Approximate values from a learned model for known or invented materials:

ML-r2SCAN+rVV10 and r2SCAN gives Na3WO(SH)S3 (space group Pmn21) a max. thickness-shear k² of 1.6 %.
ML-r2SCAN predicts that BeHgS2 (space group Cm) has a max. thickness-shear k² of 3.8 %.
ML-r2SCAN predicts that LiCu2AsS4 (space group I-42m) has a max. thickness-shear k² of 0.4 %.
ML-r2SCAN+U and HSE06 gives Mg2LuNbSe6 (space group R3) a max. thickness-shear k² of 2.0 %.
ML-r2SCAN predicts that KZnBa3F9 (space group P-6c2) has a max. thickness-shear k² of 1.8 %.
ML-r2SCAN+U and HSE06 predicts that Ba4Gd4TaMnO14 (space group P1) has a max. thickness-shear k² of 1.4 %.
ML-r2SCAN+U and HSE06 gives LiCoGaO3 (space group P-6) a max. thickness-shear k² of 2.7 %.
ML-r2SCAN gives Li4Al3Si3O12F (space group P-43n) a max. thickness-shear k² of 1.4 %.
ML-r2SCAN predicts that Cs2CdV2O6F2 (space group Cm) has a max. thickness-shear k² of 12.2 %.
ML-PBEsol+U gives Ca2Zn2TeSO2 (space group P63mc) a max. thickness-shear k² of 5.5 %.
ML-r2SCAN and HSE06 gives Gd7BiO12 (space group P42mc) a max. thickness-shear k² of 2.8 %.
ML-r2SCAN+U and HSE06 gives MnGaO3 (space group P63cm) a max. thickness-shear k² of 0.8 %.
ML-r2SCAN+rVV10 and r2SCAN gives AsOF (space group Cc) a max. thickness-shear k² of 16.9 %.
ML-r2SCAN predicts that Ba2Ag2SeSF2 (space group P4mm) has a max. thickness-shear k² of 0.1 %.
ML-r2SCAN predicts that CdZnS2 (space group Cm) has a max. thickness-shear k² of 2.4 %.
ML-r2SCAN+rVV10 and r2SCAN predicts that AuCu2TaSe4 (space group Ama2) has a max. thickness-shear k² of 1.2 %.
ML-r2SCAN+U and HSE06 predicts that Mn4ZnCo3O12 (space group P-421m) has a max. thickness-shear k² of 0.2 %.
ML-r2SCAN+rVV10 and r2SCAN gives C4H5AgO6 (space group P21) a max. thickness-shear k² of 3.3 %.
ML-r2SCAN+rVV10 and r2SCAN gives Mg3In2Te6 (space group R3) a max. thickness-shear k² of 1.4 %.
ML-r2SCAN+rVV10 and r2SCAN gives Hg3AsSe4Cl (space group P63mc) a max. thickness-shear k² of 0.4 %.
ML-r2SCAN+U and HSE06 predicts that ZnNi2PO6 (space group P1) has a max. thickness-shear k² of 23.7 %.
ML-r2SCAN+rVV10 and r2SCAN predicts that TeS2 (space group P1) has a max. thickness-shear k² of 31.4 %.
ML-r2SCAN gives Li2ZnGa2Hg3S8 (space group P1) a max. thickness-shear k² of 4.3 %.
ML-r2SCAN predicts that MnTiAs2O6 (space group Cm) has a max. thickness-shear k² of 19.1 %.
ML-r2SCAN predicts that half-Heusler YNiSb has a max. thickness-shear k² of 1.3 %.
ML-r2SCAN+rVV10 and r2SCAN predicts that Ba2ThCSeO5 (space group Pmn21) has a max. thickness-shear k² of 1.2 %.
ML-r2SCAN gives SrTaVS6 (space group Ama2) a max. thickness-shear k² of 3.1 %.
ML-PBEsol+U predicts that RuPO4 (space group I41md) has a max. thickness-shear k² of 0.4 %.
ML-r2SCAN gives MgSnAs2 (space group I-42d) a max. thickness-shear k² of 0.1 %.
ML-r2SCAN predicts that Sc6Be6Sn2Ge4O21 (space group Pnn2) has a max. thickness-shear k² of 1.2 %.
ML-r2SCAN+rVV10 and r2SCAN gives BeInAlSe4 (space group I-4) a max. thickness-shear k² of 0.9 %.
ML-r2SCAN+rVV10 and r2SCAN predicts that BaSrMgCdAs2Se (space group P63mc) has a max. thickness-shear k² of 1.7 %.